# Machine-learning estimates for possibly hypothetical materials (not first-principles results)

When orthorhombic CaRhCuAl2 in Cmcm, orthorhombic is calculated with ML-r²SCAN, the volume-normalised absorption cross-section of a small spherical particle in water over 400–700 nm is 24.6 μm²/μm³.